Surrogate-model predictions

- diamond cubic Si in Fd-3m, In on Si's site next to interstitial Mn: estimated HSE06 pair binding energy (> 0 is attractive) for neutral pair from neutral constituents 1.54 eV
- AlN, tungsten-for-aluminum substitution paired with a barium-for-aluminum substitution: ML-predicted HSE06 pair binding energy (> 0 is attractive) for Fermi energy at mid-gap 1.03 eV
- Al2O3 in #12, migration of the Fe_Al–Va_Al pair, θ-phase, -2 charge state: ML-r2SCAN migration barrier 2.84 eV
- monoclinic ZrO2 in P21/c, S on O's site next to interstitial F: ML-predicted HSE06 (remark: shallow levels aren't counted) transition level ε(6+/5+) measured from the VBM 0.33 eV
- 4H-SiC in #186, strontium-for-silicon substitution paired with a magnesium-for-silicon substitution: surrogate HSE06 (remark: shallow levels aren't counted) transition level ε(+/0) measured from the VBM 0.32 eV
- GaAs, lithium interstitial paired with the copper interstitial: surrogate HSE06 pair binding energy (> 0 is attractive) for Cu_i (q = -1) + Li_i (q = +1) → (Cu_i-Li_i) (q = 0) 0.65 eV
- molybdenite (MoS2) in #194, hafnium-for-molybdenum substitution paired with a carbon-for-sulfur substitution: ML-predicted HSE06 pair binding energy (> 0 is attractive) for Fermi energy at the conduction band edge -0.71 eV
- Si2N2O in #36, molybdenum diffusing interstitially, orthorhombic, +1 charge state: surrogate r2SCAN migration barrier 0.52 eV
- hexagonal La2O3 in #164, lithium interstitial paired with the cobalt interstitial: estimated HSE06 (remark: shallow levels aren't counted) transition level ε(3+/2+) measured from the VBM 2.28 eV
- ZnO, nickel interstitial paired with the lithium interstitial: ML-predicted HSE06 (remark: shallow levels aren't counted) transition level ε(2+/+) measured from the VBM 1.72 eV
- zinc-blende SiGe in F-43m, interstitial F next to interstitial Li, an ordered alloy: ML-HSE06 pair binding energy (> 0 is attractive) for neutral pair from neutral constituents 1.69 eV
- anatase TiO2, vacant titanium site paired with a molybdenum-for-titanium substitution: estimated HSE06 (remark: shallow levels aren't counted) transition level ε(2-/3-) measured down from the CBM 0.18 eV